Formula & Symmetry & Functional & Longitudinal e_max [C/m2] \\
\hline
NaSrTaB2S5O2 & P3_121, no. 152 & ML-r2SCAN & 0.17 \\